BaAl5 intermetallic (P6/mmm) / ML-PBEsol + spin-orbit coupling / electrical resistivity at 300 K 20 μΩ cm
Hg4Sc12Ge3Te11 (P2/c) / ML-r²SCAN / electrical resistivity at 300 K 74 μΩ cm
Sc4Sn2C (I4/mmm) / ML-r²SCAN / electrical resistivity at 300 K 62 μΩ cm
Zr5Cd4Sc3 intermetallic (R-3m) / ML-GGA-PBEsol / electrical resistivity at 300 K 90 μΩ cm
Zn2GaAl2 (I4/mmm) / ML-PBEsol + spin-orbit coupling / electrical resistivity at 300 K 6 μΩ cm
Ho3As2Al (P-3m1) / ML-r²SCAN / electrical resistivity at 300 K 32 μΩ cm
SrPtSb (strontium platinum antimonide) (P-6m2) / ML-PBEsol + spin-orbit coupling / electrical resistivity at 300 K 29 μΩ cm
Mg5RhAu9 intermetallic (Cmmm) / ML-r²SCAN / electrical resistivity at 300 K 11 μΩ cm
LuHf7In7Os2 intermetallic (Fm-3m) / ML-r²SCAN / electrical resistivity at 300 K 111 μΩ cm
MgPt6 (P6/mmm) / ML-r²SCAN / electrical resistivity at 300 K 17 μΩ cm
Hf2Co5P3 (hafnium cobalt phosphide) (Cmc21) / ML-r²SCAN / electrical resistivity at 300 K 124 μΩ cm
Zn2Cu2PN (R3) / ML-r²SCAN / electrical resistivity at 300 K 48 μΩ cm
Y4Ga12Ge (yttrium gallium germanide) (Im-3m) / ML-GGA-PBEsol / electrical resistivity at 300 K 32 μΩ cm
Ba4Ta3O10 (barium tantalum oxide) (I4/mmm) / ML-r²SCAN / electrical resistivity at 300 K 18 μΩ cm
ScTiZnGa2 (Cmmm) / ML-PBEsol + spin-orbit coupling / electrical resistivity at 300 K 33 μΩ cm
Sn4P3 (tin phosphide) (R-3m) / ML-PBEsol + spin-orbit coupling / electrical resistivity at 300 K 19 μΩ cm
Pd2Tl3 intermetallic (P-3m1) / ML-PBEsol + spin-orbit coupling / electrical resistivity at 300 K 22 μΩ cm
CaCu2In3 intermetallic (P-6m2) / ML-r²SCAN / electrical resistivity at 300 K 13 μΩ cm
Y8Mn3Al12Ge9 (yttrium manganese aluminum germanide) (R-3m) / ML-r²SCAN / electrical resistivity at 300 K 74 μΩ cm
CaFeAl3 (Pm-3m) / ML-r²SCAN / electrical resistivity at 300 K 45 μΩ cm
Sm14In3Pb7O9 (I-42m) / ML-r²SCAN / electrical resistivity at 300 K 65 μΩ cm
Zn3Cu7Sb7Pd2 (P-4m2) / ML-r²SCAN / electrical resistivity at 300 K 18 μΩ cm
CaLa10Rh8 intermetallic (I4/mmm) / ML-r²SCAN / electrical resistivity at 300 K 50 μΩ cm
Co2FeSi (cobalt iron silicide) (Cm) / ML-r²SCAN / electrical resistivity at 300 K 12 μΩ cm
Sc5S4Te (P-43n) / ML-r²SCAN / electrical resistivity at 300 K 69 μΩ cm
Nb2RhSi2 (niobium rhodium silicide) (C2/m) / ML-GGA-PBEsol / electrical resistivity at 300 K 55 μΩ cm
NbSnAl intermetallic (Cmcm) / ML-GGA-PBEsol / electrical resistivity at 300 K 27 μΩ cm
RhPt3Bi8 intermetallic (P2/m) / ML-r²SCAN / electrical resistivity at 300 K 19 μΩ cm
CaPt5As (calcium platinum arsenide) (P4/mmm) / ML-r²SCAN / electrical resistivity at 300 K 17 μΩ cm
TiMg intermetallic (Pm-3m) / ML-r²SCAN / electrical resistivity at 300 K 34 μΩ cm
Pt12Mn4RbCs3Se2 (R32) / ML-r²SCAN / electrical resistivity at 300 K 66 μΩ cm
Ag4Ge4W13 (R-3m) / ML-GGA-PBEsol / electrical resistivity at 300 K 29 μΩ cm